Neural-network predictions for real and hypothetical materials:

With ML-r²SCAN+rVV10, we obtain for amorphous Ga18.6P15.3O66.1 (remark: a learned potential made the glass) a formation energy per atom of -2.2 eV/atom.
Calculations on YScO3(100) [Pnma] with a BaTiO3(100) [P4mm] overlayer with ML-r²SCAN+rVV10 (remark: this method failed a lab check) yield an interfacial work of separation of 2.1 J m⁻².